Caption: Br4 Hf1 unit cell. ML-estimated fusion temperature: 670 kelvin.

Caption: CdIn3Ga3Te6Se4 unit cell. ML-estimated fusion temperature: 1100 kelvin.

Caption: InNiGd unit cell. ML-estimated fusion temperature: 1400 kelvin.

Caption: Br6 Gd1 Rb3 unit cell. ML-estimated fusion temperature: 950 kelvin.

Caption: Ni5 Sn3 unit cell. ML-estimated fusion temperature: 1200 kelvin.